ordered Ba₀.₅Sr₁.₅Ge [P1], 300 K; ML-r2SCAN meta-GGA; median phonon MFP for thermal transport 16.4 nm
AlOF (aluminium oxyfluoride) [Pmmn], 300 K; ML-r2SCAN+rVV10; median phonon MFP for thermal transport 34.5 nm
AuCrCuO₅ [Pbcm], 300 K; ML-r2SCAN+U; median phonon MFP for thermal transport 25.7 nm
C₇GeSi₆ [P6₃], 300 K; ML-r2SCAN meta-GGA; median phonon MFP for thermal transport 651 nm
OSe₂Si [Pmm2], 300 K; ML-r2SCAN+rVV10; median phonon MFP for thermal transport 10.5 nm
Ru₂SiZr [Fm3̄m], 300 K; ML-r2SCAN meta-GGA; median phonon MFP for thermal transport 21.8 nm
AuIn₂RuTa₂ [I4̄2d], 300 K; ML-r2SCAN meta-GGA; median phonon MFP for thermal transport 68 nm
O₃RbSb [R3̄], 300 K; ML-r2SCAN meta-GGA; median phonon MFP for thermal transport 26.8 nm
IS₄V [I4₁md], 300 K; ML-r2SCAN meta-GGA; median phonon MFP for thermal transport 18.7 nm
CdV₂O₆ (cadmium metavanadate) [Pbcn], 300 K; ML-r2SCAN meta-GGA; median phonon MFP for thermal transport 16.8 nm
EuCuHfO6 [P-31c], at 300 K; ML-r2SCAN meta-GGA; median phonon MFP for thermal transport 30.4 nm
Fe₂HfMgO₆ [C2/m], 300 K; ML-r2SCAN+U; median phonon MFP for thermal transport 61 nm